Neural-network predictions for real and hypothetical materials.

Calculations on orthorhombic BaCdMgP2 in Pna21 with ML-r2SCAN+rVV10 yield a mean lattice thermal conductivity with one isotope of each element at 300 K by the Boltzmann equation in r2SCAN of 2.56 W/(m K).
With ML-r2SCAN+rVV10, we obtain for monoclinic MgZn3TeS3 in Cm (temperature: 300) a mean lattice thermal conductivity with one isotope of each element at 300 K by the Boltzmann equation in r2SCAN of 11.7 W/(m K).
Calculations on orthorhombic Sr5Nd6OsO17 in Pnma with ML-r²SCAN yield a mean lattice thermal conductivity with one isotope of each element at 300 K by the Boltzmann equation in r2SCAN of 1.51 W/(m K).
With ML-r²SCAN, we obtain for monoclinic Sc7AlW12O48 in P2/c (at T = 300 K) an isotopically pure lattice thermal conductivity of 2.19 W/(m K).
With ML-r2SCAN+rVV10, we obtain for Cs2CdSnSe4 in Pca21 (temperature: 300) a mean lattice thermal conductivity with one isotope of each element at 300 K by the Boltzmann equation in r2SCAN of 0.38 W/(m K).
Calculations on tetragonal ZrAs2S6 in P42/m (at T = 300 K) with ML-r²SCAN yield an isotopically pure lattice thermal conductivity of 1.41 W/(m K).
With ML-r²SCAN, we obtain for monoclinic Sr8Si3GeSe16 in P21 (temperature: 300) a mean lattice thermal conductivity with one isotope of each element at 300 K by the Boltzmann equation in r2SCAN of 0.52 W/(m K).
With ML-r²SCAN, we obtain for trigonal LiPbAt3 in P3m1 a mean lattice thermal conductivity with one isotope of each element at 300 K by the Boltzmann equation in r2SCAN of 0.64 W/(m K).
Calculations on monoclinic Ga2Se5 in Cc (at T = 300 K) with ML-r2SCAN+rVV10 yield an isotopically pure lattice thermal conductivity of 2.32 W/(m K).
Calculations on monoclinic K3RbTh2O6 in C2/c (at T = 300 K) with ML-r²SCAN yield an isotopically pure lattice thermal conductivity of 2.39 W/(m K).
Calculations on TiIn2CaN4 in Pmn21 (temperature: 300) with ML-r²SCAN yield a mean lattice thermal conductivity with one isotope of each element at 300 K by the Boltzmann equation in r2SCAN of 20.7 W/(m K).
With ML-r2SCAN+rVV10, we obtain for orthorhombic Cs2Te4PtSe4S8 in Ccc2 (temperature: 300) a mean lattice thermal conductivity with one isotope of each element at 300 K by the Boltzmann equation in r2SCAN of 0.39 W/(m K).
With ML-r2SCAN+rVV10, we obtain for monoclinic BaSr3Cd2Br12 in P21/c (at T = 300 K) an isotopically pure lattice thermal conductivity of 0.36 W/(m K).
With ML-r²SCAN, we obtain for orthorhombic SbO(VO4) in P212121 a mean lattice thermal conductivity with one isotope of each element at 300 K by the Boltzmann equation in r2SCAN of 4.0 W/(m K).
Calculations on BeNiW2O8 in P1 (at 300 K) with ML-r2SCAN+U yield an isotopically pure lattice thermal conductivity of 6.4 W/(m K).
Calculations on monoclinic Bi2SiO5 (bismuth metasilicate) in C2/c (at T = 300 K) with ML-r²SCAN yield an isotopically pure lattice thermal conductivity of 1.06 W/(m K).
With ML-r²SCAN, we obtain for rhombohedral S2BaO4 in R3m (at T = 300 K) an isotopically pure lattice thermal conductivity of 1.09 W/(m K).
Calculations on GdV9Ga2O20 in P-6 (at 300 K) with ML-r²SCAN yield an isotopically pure lattice thermal conductivity of 4.4 W/(m K).
With ML-r²SCAN, we obtain for Y2HfTe5 in Pnma (at 300 K) an isotopically pure lattice thermal conductivity of 1.42 W/(m K).
With ML-r2SCAN+rVV10, we obtain for ScBiSeS2 in R-3m (at 300 K) an isotopically pure lattice thermal conductivity of 4.0 W/(m K).
With ML-r²SCAN, we obtain for Cs2PbBr2F4 in I4/mmm (temperature: 300) a mean lattice thermal conductivity with one isotope of each element at 300 K by the Boltzmann equation in r2SCAN of 0.48 W/(m K).
With ML-r2SCAN+U, we obtain for monoclinic RbKFe2Si2O8 in Cm (at T = 300 K) an isotopically pure lattice thermal conductivity of 1.49 W/(m K).
With ML-r²SCAN, we obtain for Sn3WO6 in C2/c a mean lattice thermal conductivity with one isotope of each element at 300 K by the Boltzmann equation in r2SCAN of 1.15 W/(m K).
Calculations on trigonal Ag3Cr3TiS8 in P3m1 (at T = 300 K) with ML-r²SCAN yield an isotopically pure lattice thermal conductivity of 1.55 W/(m K).